Approximate values from a learned model for materials that may not exist (not simulated directly)

When amorphous Si59Al41 oxynitride with 36% N is calculated with ML-r²SCAN (remark: a learned potential made the glass), the formation energy is -2.2 eV/atom. When a-Si0.66Al0.34O1.544N0.191 is calculated with ML-r²SCAN (remark: a learned potential made the glass), the formation energy is -2.7 eV/atom. We ran ML-r²SCAN+D3 on a-Ge23Ga9As6Se62 (remark: a learned potential made the glass) and found that its formation energy is -0.2 eV/atom. We ran ML-r²SCAN on amorphous 52.1SiO2–18.3Ta2O5–29.6TiO2 (mol%) (remark: a learned potential made the glass) and found that its formation energy is -2.9 eV/atom. When amorphous 32.1Al2O3–47.3SiO2–20.6Y2O3 (mol%) is calculated with ML-r²SCAN (remark: a learned potential made the glass), the formation energy is -3.3 eV/atom. We ran ML-r²SCAN+D3 on a-Si25Ga8S67 (remark: a learned potential made the glass) and found that its formation energy is -0.6 eV/atom. When a-As32Sb15S33Se20 is calculated with ML-r²SCAN+D3 (remark: a learned potential made the glass), the formation energy is -0.1 eV/atom. We ran ML-r²SCAN on amorphous Al44Sb31Sc16La9 oxynitride with 23% N (remark: a learned potential made the glass) and found that its formation energy is -2.4 eV/atom.